According to ML-r²SCAN, YCu₁₁Si (space group P4/mcc, #124) has a predicted band gap of 0.00 eV.
According to ML-r2SCAN with HSE06 band edges, a V_O center in SbTaO₄ (space group Pbcn, #60) (growth conditions giving the lowest defect formation energy) (remark: further charges may be stable) has a formation energy (EF = Eg/2) of 1.04 eV.
At the ML-r2SCAN+U level, a neutral V_Yb center in YbFeO₃ (space group R3c, #161) (Yb-rich) shows a formation energy E_f of 10.13 eV.
At the ML-r2SCAN+rVV10 level, the Pd(111)/TiSi(001) interface (remark: this method failed a lab check) shows a work of separation W_sep of 4.33 J m-2.
According to ML-r2SCAN+rVV10, amorphous Zr64Sr25La11 oxynitride with 34% N (remark: a learned potential made the glass) has a Young's modulus of 99 GPa.
At the ML-r2SCAN+rVV10 level, PH₃₀C₂₁Br₂N₃O₉ (space group Cm, #8) shows a conduction-band effective mass of 11.8 m0.
At the ML model of a dielectric-dependent hybrid with spin–orbit coupling level, the Ba₀.₅Sr₀.₅Sn₀.₅Ti₀.₅O₃/AgNbO₃ heterojunction, pseudomorphic on La₀.₅Y₀.₅ScO₃(001) (remark: this method failed a lab check) shows a valence band lineup (first layer measured from the second layer) of -1.06 eV.
According to ML-r2SCAN+rVV10, YPt₂Si₂ (space group P4/nmm, #129) has a predicted band gap of 0.00 eV.